amorphous Si61Al35Ti4 oxynitride with 9% N | an ML model of a learned potential | mass density (ρ): 2.5 g/cm3